Surrogate-model predictions

{"compound": "MgO", "system": "interstitial Ge atom in the +4 charge state, rock-salt", "method": "ML-predicted r2SCAN", "rate-limiting migration barrier [eV]": 2.68}
{"compound": "α-Al2O3", "system": "As_int in charge state +3", "method": "ML-predicted r2SCAN", "migration barrier [eV]": 2.97}
{"compound": "TiC", "space_group": "Fm-3m", "system": "Ga hopping via vacancies, rock-salt, on Ti's site, paired with a vacancy of Ti", "method": "ML-estimated r2SCAN", "kinetic barrier to long-range diffusion [eV]": 4.73}
{"compound": "germanium", "system": "-4 state of Cd_Ge with a neighbouring V_Ge", "method": "ML-r2SCAN", "migration barrier [eV]": 1.47}
{"compound": "Ag", "space_group": "Fm-3m", "system": "substitutional Ta on the Ag sublattice diffusing with a Ag vacancy, fcc", "method": "ML-estimated r2SCAN", "migration enthalpy [eV]": 0.67}
{"compound": "GaSb", "space_group": "F-43m", "system": "Sn interstitial carrying total charge 0, zinc-blende", "method": "ML-r2SCAN", "migration barrier [eV]": 0.78}
{"compound": "bixbyite Y2O3", "system": "S interstitial [-2]", "method": "estimated r2SCAN", "long-range migration barrier [eV]": 1.61}
{"compound": "ZnSe", "space_group": "F-43m", "system": "substitutional Mo on the Zn sublattice diffusing with a Zn vacancy with charge 0, zinc-blende", "method": "ML-r2SCAN", "migration barrier [eV]": 1.75}
{"compound": "zinc-blende GaAs", "system": "Hf_int, q = 0", "method": "ML-predicted r2SCAN", "activation energy for migration [eV]": 1.58}
{"compound": "InGaZnO4", "space_group": "P2/m", "system": "Ar migration by the interstitial mechanism, ordered crystalline, charge 0", "method": "surrogate r2SCAN", "migration enthalpy [eV]": 1.07}
{"compound": "ZnO", "space_group": "P63mc", "system": "Zr_Zn + V_Zn complex carrying total charge 0, wurtzite", "method": "ML-estimated HSE06", "long-range migration barrier [eV]": 1.53}
{"compound": "cuprite Cu2O", "system": "interstitially diffusing Zr [+2]", "method": "ML-predicted r2SCAN", "migration barrier [eV]": 0.82}
{"compound": "In2O3", "space_group": "Ia-3", "system": "migration of interstitial Y, bixbyite, charge +3", "method": "ML-estimated r2SCAN", "migration enthalpy [eV]": 1.68}
{"compound": "silicon", "system": "Si-site Ta with an adjacent Si vacancy with charge 0", "method": "ML-predicted HSE06", "migration barrier [eV]": 2.28}
{"compound": "4H-SiC", "system": "-3 state of Zn_Si–V_Si pair", "method": "ML-predicted r2SCAN", "migration enthalpy [eV]": 3.17}
{"compound": "CaF2", "space_group": "Fm-3m", "system": "S atom at an interstitial site in the +2 charge state, fluorite-type", "method": "ML-estimated r2SCAN", "migration barrier [eV]": 1.29}